Estimates for ideal, clean interfaces

P4/mmm BaNb4O6(001)/P63/mmc Cd(10-11) interface | estimated r2SCAN+rVV10 | ideal work of separation: 0.92 J/m^2
I-42d CdSnP2(110)/R-3m KYS2(10-14) interface | estimated r2SCAN+rVV10 | ideal work of separation: 0.6 J/m^2
P6/mmm MgB2(10-11) on Pm-3m NdCd(110) | estimated r2SCAN+rVV10 | ideal work of separation: 2.12 J/m^2
P-6m2 WC(10-11)/Fm-3m Na2Te(110) interface | estimated r2SCAN+rVV10 (remark: this method failed a lab check: work of separation) | ideal work of separation: 1.09 J/m^2